| compound | space group | system | method | specific surface energy [J/m^2] |
|---|---|---|---|---|
| Co8RhS8 | Fm-3m | (100) surface | ML-r2SCAN+rVV10 | 1.29 |
| La3AlO6 | Cmc21 | (131) surface | ML-r²SCAN | 1.01 |